Approximate values from a learned model for possibly hypothetical materials (not simulated directly):

Ga₂HgCu₂S₅ (Cm), La-on-Hg substitution | ML-HSE06 (remark: further charges may be stable) | transition level above valence band (+1/0): 1.10 eV
ScVO4 (I41/amd), Hf on V's site | ML-HSE06 (remark: further charges may be stable) | transition level above valence band (+1/0): 0.81 eV
CaCsP (P4/nmm), Ge-on-P substitution | ML-DD-RSH-CAM (remark: further charges may be stable) | transition level above valence band (+1/0): 0.84 eV
calcium thiocyanate (C2/c), N-on-S antisite | ML-r²SCAN with HSE06 band edges (remark: further charges may be stable) | transition level above valence band (+1/0): 0.67 eV
Pb₃GeS₄ (I4/mmm), S-on-Ge antisite | ML-r²SCAN+rVV10 with HSE06 band edges (remark: further charges may be stable) | transition level above valence band (+1/0): 0.01 eV
Sr2ZnO2Br2 (I4/mmm), Sr on Br's site | ML-r²SCAN with HSE06 band edges (remark: further charges may be stable) | transition level above valence band (+1/0): 2.52 eV
lanthanum oxyselenide (I4/mmm), F-on-Se substitution | ML-HSE06 (remark: further charges may be stable) | transition level above valence band (+1/0): 3.10 eV
Bi₅AgS₈ (F-43m), S vacancy | ML-HSE06 (remark: further charges may be stable) | transition level above valence band (+1/0): 1.31 eV
NbAlCu4Si4O14 (P-1), Nb on Al's site | ML-r²SCAN with HSE06 band edges (remark: further charges may be stable) | transition level above valence band (+1/0): 1.40 eV
RuYLiH₆ (F-43m), interstitial Ru | ML-DD-RSH-CAM (remark: further charges may be stable) | transition level above valence band (+1/0): 3.57 eV
Sc₂SrS₄ (Pnma), F-on-S substitution | ML-HSE06 (remark: further charges may be stable) | transition level above valence band (+1/0): 2.35 eV
Bi2Se2S (R-3m), S on Bi's site | ML-HSE06 (remark: further charges may be stable) | transition level above valence band (+1/0): 0.38 eV
magnesium cyanamide (R-3m), Al-on-Mg substitution | ML-HSE06 (remark: further charges may be stable) | transition level above valence band (+1/0): 3.68 eV
BiNbO4 (I41/amd), W on Nb's site | ML-DD-RSH-CAM (remark: further charges may be stable) | transition level above valence band (+1/0): 3.95 eV
nickel germanate (Pnma), Gd-on-Ni substitution | ML-DD-RSH-CAM (remark: further charges may be stable; 4f levels left out) | transition level above valence band (+1/0): 5.45 eV
C₅H₁₀N₇NaO₂ (P-1), O vacancy | ML-HSE06 (remark: further charges may be stable) | transition level above valence band (+1/0): 1.38 eV